Surrogate-model predictions for possibly hypothetical materials (not simulated directly):

* Be (0001)/N-ended Ti3AlN (111) (antiperovskite type) interface: ML-r2SCAN+rVV10 (remark: this method failed a lab check) W_sep 3.16 J/m2
* Cr3Rh/amorphous HfO2 gate stack: ML-r²SCAN (remark: a learned potential made the glass; this method failed a lab check) metal gate effective work function 4.08 eV
* film of RhAs on AlGaN2 (0001): ML-r2SCAN with HSE06 band edges (remark: this method failed a lab check) n-type barrier height 1.72 eV
* Na6TiMnH16 (I-4): ML-r²SCAN static εr 10.0
* monolayer ZrS2 on Ta2Se: ML-r2SCAN+rVV10 with HSE06 band edges (remark: this method failed a lab check) n-type barrier height 0.26 eV
* Pr2BeSiNi8B4 (P3m1, no. 156): ML-r²SCAN shear elastic modulus 75 GPa
* Mg (Fm-3m), dilute Ru solute: ML-r²SCAN heat of solution ΔH_sol from the pure element 0.08 eV
* Pt3Sn (111)/BeAl2O4 (100) (olivine type) interface: ML-r2SCAN+rVV10 with HSE06 band edges n-type barrier height 5.57 eV
* Sr3P14 (P2_1/c, no. 14), Ge_P defect: ML-HSE06 (remark: further charges may be stable) acceptor ionization energy (0/−) 0.68 eV
* Au3Ag3In4K (P-3, no. 147): ML-r²SCAN (remark: without LO-TO splitting) maximum zone-center phonon frequency (no LO-TO splitting) 157 cm-1
* Fe5VSr2B2 (P4/mbm, no. 127): ML-r²SCAN bare plasma frequency ωpl 2.44 eV
* monolayer GaSe on an Au (100) electrode: ML-r2SCAN+rVV10 with HSE06 band edges (remark: this method failed a lab check) n-type barrier height 0.99 eV